# Estimates from a network trained on simulations

With ML-r2SCAN meta-GGA, we obtain for Ca₂Mn₄HgAl₃ [P4̄m2, No. 115] a speed of longitudinal sound waves of 4.68 km s⁻¹.

With ML-r2SCAN+rVV10, we obtain for Sr₂ThS₆ [P4₂/nmc, No. 137] a speed of longitudinal sound waves of 4.37 km s⁻¹.